Approximate values from a learned model for real and hypothetical materials:

ML-r²SCAN+rVV10 run on a-Si₆₄Se₂₀Sb₁₆ (remark: a learned potential made the glass) finished: Young's modulus of elasticity = 58 GPa
ML-DFT-r2SCAN run on (102) BaIn₃Mg surface (I4̄m2, tetragonal) finished: workfunction = 3.49 eV
ML-r²SCAN with HSE06 band edges run on ScAu/c-BN(001) Schottky junction (remark: this method failed a lab check) finished: barrier height ΦBn = 3.22 eV
ML-DFT-r2SCAN run on Ti (titanium) (P6₃/mmc, hexagonal), Cr as a dilute alloying solute finished: E_sol relative to the pure solute element = 0.58 eV
ML-r²SCAN+rVV10 run on Cs₁₃F₁₇H₂Sb₂ (C2/c, monoclinic) finished: shear modulus = 9.8 GPa
ML-DFT-r2SCAN run on (001) IrPt₅₆Rh₁₅ surface (C2/m, monoclinic) finished: NH₃ adsorption energy (r2SCAN) = -1.40 eV
ML-r²SCAN+rVV10 with HSE06 band edges run on film of F4̄3m ZnTe(100) on C2/m Al₂O₃(100) finished: VBO (ZnTe relative to Al₂O₃) = 3.75 eV
ML-r²SCAN+rVV10 run on C13H15P3S (Cc) finished: mh = 9.8 mₑ